According to ML-DFT-r2SCAN, Ni-Ta-Hf-Si metallic glass (12 at.% Ta, 8 at.% Hf and 8 at.% Si, balance Ni) (remark: a learned potential made the glass) has a mass density of 10.92 g/cm^3.
According to ML-DFT-r2SCAN, Pt2PdCa8 (Cm) has a predicted bandgap of 0.00 eV.
At the ML-HSE06 + SOC level, the junction between SiGe (96.875% Ge) and SiGe (84.375% Ge), strained to Si0.5Ge0.5 (001) (remark: this method failed a lab check) shows a conduction-band edge of Si0.15625Ge0.84375 above that of Si0.03125Ge0.96875 of -0.04 eV.
According to ML-DFT-r2SCAN, the (100) surface of Mg5La2 (C2/c) has a vacuum work function of 3.04 eV.
According to ML-r2SCAN+rVV10, amorphous Al60Ni24Hf8Ta8 oxynitride with 35% N (remark: a learned potential made the glass) has a mass density of 5.06 g/cm^3.
According to ML-DFT-r2SCAN, Zn4Sb6N12S (I-43m) (at 300 K) has a lattice contribution to thermal conductivity in the isotopically pure limit of 23.8 W m-1 K-1.
At the ML-DFT-r2SCAN level, the (20-1) surface of ScTi2 (C2/m) shows a vacuum work function of 3.76 eV.
According to ML-r2SCAN+rVV10, Sr and Y on each other's sites in Sr2YGaO5 (Cmc21) (charge: 0) has an energy cost of swapping two nearby atoms of 1.34 eV.
According to an ML model of a learned potential, a-Te-Se-Sb-As (34 at.% Se, 18 at.% Sb and 12 at.% As, balance Te) has a mass density of 5.29 g/cm^3.
According to ML-DFT-r2SCAN, AcNaN2H2 (Cm) has a predicted bandgap of 2.32 eV.
According to ML-DFT-HSE06, Sc12Os5Ru5Rh2 (Immm) has a predicted bandgap of 0.00 eV.
According to ML-r2SCAN with hybrid band edges, the a-Al0.6Sc0.4O1.5/InAs interface (remark: a learned potential made the glass; this method failed a lab check) has a conduction band offset (Al0.6Sc0.4O1.5 relative to InAs) of 3.64 eV.
At the ML-DFT-r2SCAN level, YIr2Sn2 (P21/m) shows a formation energy per atom of -0.60 eV/atom.
According to ML-HSE06 + SOC, the junction between InGaAs (81.25% In) and GaAsSb (81.25% Sb), strained to GaSb (001) (remark: this method failed a lab check) has a conduction-band edge of GaAs0.1875Sb0.8125 above that of In0.8125Ga0.1875As of 0.63 eV.
According to ML-DFT-r2SCAN, a-SiTaScAlON (15.9 at.% Si, 11 at.% Ta, 6.4 at.% Sc, 2.1 at.% Al, 49.7 at.% O and 14.9 at.% N) (remark: a learned potential made the glass) has a predicted band gap including tail states of 2.92 eV.
According to ML-DFT-r2SCAN, the (10-1) MgN3Cl surface (P2_1/m) (from the bulk band edges) has an IP of 7.36 eV.
At the ML-r2SCAN on a learned potential's paths level, Sr vacancy diffusion in Pd2CaSr7O12 (R32) (ion charge: 2, path: the easiest) shows a diffusion energy barrier of 1.30 eV.
According to ML-DFT-r2SCAN, Co5Au2Ba (Immm) has a predicted bandgap of 0.00 eV.
At the ML-DFT-r2SCAN level, RhLaS3 (Pnma) shows a G-modulus of 48.6 GPa.
At the ML-DFT-r2SCAN level, the Ti–Mg exchange defect in MgTi2Se (P6_3/mmc) (charge: 0) shows an energy cost of swapping two nearby atoms of 1.22 eV.
According to ML-DFT-r2SCAN, AlNb4C2S (P-6m2) has a predicted bandgap of 0.00 eV.
At the ML-HSE06 + SOC level, the junction between Al0.1875Ga0.8125As0.8125P0.1875 and GaAsP (56.25% P), strained to GaAs (110) (remark: this method failed a lab check) shows a valence-band edge of Al0.1875Ga0.8125As0.8125P0.1875 above that of GaAs0.4375P0.5625 of 0.01 eV.
According to ML-r2SCAN, quasi-harmonic to first order, Zn5YCa4 (P4/mmm) has an average linear CTE at 300 K (r2SCAN) of 18.4 10⁻⁶/K.
At the ML-r2SCAN+rVV10 with HSE06 band edges level, a P-on-Ce antisite in CeP2 (Cc) (remark: further charges may be stable) shows a trap level Et − Ev (+1/0) of 0.65 eV.